Estimated by a model fitted to DFT

Ag(111) on LiCl(001) (rock salt structure) by estimated r2SCAN+rVV10 (remark: this method failed a lab check: a work of adhesion's change between two substrates) -> work of separation 0.37 J/m²
hexagonal Co(10-10) on top of trigonal Ge2As2Te5(0001) by estimated r2SCAN+rVV10 (remark: this method failed a lab check: work of separation) -> work of separation 1.48 J/m²
Al(111)/MoSi-terminated Mo3Si(001) by estimated r2SCAN+rVV10 (remark: this method has passed no lab check, and failed one on pairs that react) -> work of separation 3.16 J/m²
V(110)/ZnGa2O4(001) by estimated r2SCAN+rVV10 (remark: this method failed a lab check: a work of adhesion's change between two substrates) -> work of separation 2.49 J/m²
hexagonal Nb2GaC(0001) on top of tetragonal GeO2(100) by estimated r2SCAN+rVV10 (remark: this method failed a lab check: work of separation) -> work of separation 4.1 J/m²
R3m Sb2TeSe2(0001) on Cmcm TlI(010) by estimated r2SCAN+rVV10 -> work of separation 0.31 J/m²
Fd-3m LaRu2(110) on P63/mmc WS2(0001) by estimated r2SCAN+rVV10 (remark: this method failed a lab check: work of separation) -> work of separation 1.45 J/m²
α-Pt2Si(101) on top of trigonal Ho2O2Se(01-11) by estimated r2SCAN+rVV10 (remark: this method failed a lab check: work of separation) -> work of separation 1.09 J/m²
Fm-3m Pd(111) on Pmn21 Cu2MgSiS4(010) by estimated r2SCAN+rVV10 (remark: this method failed a lab check: work of separation) -> work of separation 1.42 J/m²
P42/ncm AuI(001) on R-3m NaLuS2(10-14) by estimated r2SCAN+rVV10 -> work of separation 0.24 J/m²
C49 ZrSi2(021) on top of rhombohedral Bi3Se4(0001) by estimated r2SCAN+rVV10 -> work of separation 1.25 J/m²
cubic RuAl(110) on top of tetragonal CoPt(101) by estimated r2SCAN+rVV10 -> work of separation 3.84 J/m²